Estimated by a model fitted to DFT

Compound, Space group, System, Theory, Remark, Result
alpha-quartz SiO2, P3221, one Ge atom in place of a host Si atom immediately neighbouring one Li atom in an interstitial position, ML-predicted HSE06, -, binding energy (positive if they attract) (between neutral defects) 1.8 eV
wurtzite GaN, P63mc, single Ca atom replacing Ga as a nearest neighbour of Na at an interstitial site, surrogate HSE06, -, binding energy for E_F pinned at the conduction band's bottom 0.61 eV
fluorite CaF2, -, complex of As at a F site and Mo substituting for Ca, ML-predicted HSE06, -, binding energy (attraction positive) for As_F(+4) + Mo_Ca(+2) → As_F–Mo_Ca(+6) -1.51 eV
SiC, -, "vacancy-mediated Cl_Si (V_Si partner) [-1], 3C", ML-r2SCAN, -, diffusion barrier 4.55 eV
zinc-blende SiGe, F-43m, "nearest-neighbour configuration of substitutional Mn on the Si site and an extra Mn atom between lattice sites, an ordered alloy", ML-HSE06, -, pair binding energy (Mn_Si(0) + Mn_i(+1) → Mn_Si–Mn_i(+1)) 1.13 eV
ferroelectric orthorhombic HfO2, -, Ni at a site normally held by Hf adjacent to Cd occupying one Hf site, surrogate HSE06, -, equilibrium binding energy at the conduction band's bottom -0.54 eV
monoclinic ZrO2, P21/c, S replacing an O atom beside Ge at a Zr site, ML-predicted HSE06, -, stabilization energy of the pair in Ge_Zr(0) + S_O(0) → Ge_Zr–S_O(0) 1.42 eV
cuprite Cu2O, -, nearest-neighbor pair of Te at an O site and Cl substituting for O, estimated HSE06, -, "binding energy, neutral complex from neutral partners 0.09 eV"
wurtzite AlN, P63mc, Br on N's site next to interstitial N, ML-HSE06, -, binding energy when E_F lies at the valence band's top -2.63 eV
zinc-blende ZnS, F-43m, Cl on S's site next to P on S's site, ML-estimated HSE06, shallow levels aren't counted, energy of the +2/+1 transition above the valence band top 0.22 eV
In2O3, Ia-3, "+3 state of W interstitial, bixbyite", estimated r2SCAN, -, migration barrier 1.77 eV
zinc-blende ZnSe, -, Y-on-Zn substitution directly beside a vacant Se site, ML-predicted HSE06, shallow levels aren't counted, ε(+3/+1) above the valence band maximum 0.83 eV
diamond-cubic Ge, -, complex of interstitial N and substitutional In on the Ge site at nearest-neighbour separation, ML-HSE06, -, binding energy when E_F lies at mid-gap 0.64 eV
rock-salt MgO, -, "complex of Zr replacing a Mg atom and an extra, interstitial Cl atom", ML-HSE06, -, reaction energy gain for Zr_Mg(+1) + Cl_i(-1) → Zr_Mg–Cl_i(0) 1.1 eV
"hafnon, HfSiO4", -, Na on the Si sublattice immediately neighbouring a single F atom replacing O, ML-predicted HSE06, shallow levels aren't counted, "+1/0 level, VBM-referenced 1.23 eV"
α-quartz GeO2, -, nearest-neighbour configuration of substitutional Ag on the Ge site and the W-on-Ge substitution, estimated HSE06, -, charge-neutral pair binding energy 4.83 eV